Surrogate-model predictions

crystal & system & theory & remark & location of ε(+2/+1) above the valence band edge [eV] \\
\hline
diamond & one P atom in place of a host C atom as a nearest neighbour of the H interstitial & ML-predicted HSE06 & shallow levels aren't counted & 0.53 \\